Estimates for ideal, clean interfaces

Crystal, Method, Remark, Separation work [J/m²]
P-6m2 ZrTe(10-10) on Pa-3 PdAs2(100), estimated r2SCAN+rVV10, -, 0.7
cubic BaMoO3(111) covered by orthorhombic LaRh(010), estimated r2SCAN+rVV10, -, 2.3
P6/mmm BaAg5(10-10) on I4/mmm K2UO4(001), estimated r2SCAN+rVV10, this method failed a lab check: work of separation, 0.5
hexagonal NiSb(10-11) covered by AlB2-type YSi2(10-10), estimated r2SCAN+rVV10, -, 2.7
zinc-blende AlSb(111)B covered by cubic Ni3Ge(111), estimated r2SCAN+rVV10, this method failed a lab check: work of separation, 2.1
hexagonal TaSi2(10-10) covered by bcc Cr(110), estimated r2SCAN+rVV10, -, 3.9
trigonal La2O2Se(0001) covered by bcc V(111), estimated r2SCAN+rVV10, this method failed a lab check: work of separation, 2.8
triclinic HfZrO4(001) [baddeleyite (001)] covered by cubic Ag3PO4(110), estimated r2SCAN+rVV10, -, 1.2
α-CdP2(110) covered by fluorite CaF2(110), estimated r2SCAN+rVV10, -, 0.5
Pm-3m Ni3Si(110) on P63/mmc Hf2S(0001), estimated r2SCAN+rVV10, -, 5.1
hexagonal SrP(10-10) covered by PbFCl-type LaSF(001), estimated r2SCAN+rVV10, -, 0.9
Fm-3m TaN(100) on Cmcm TiSi2(021), estimated r2SCAN+rVV10, -, 2.2
orthorhombic Zr3AlN(001) covered by hexagonal PdTe(10-10), estimated r2SCAN+rVV10, -, 2.5
rhombohedral Sr2NI(0001) covered by orthorhombic IrSi(011), estimated r2SCAN+rVV10, this method failed a lab check: work of separation, 0.3
I4/mmm TiAl3(001) on I4/mmm Gd2BiO2(101), estimated r2SCAN+rVV10, -, 1.8
antiperovskite K3OI(100) covered by cementite-type Cr3C(011), estimated r2SCAN+rVV10, this method failed a lab check: work of separation, 2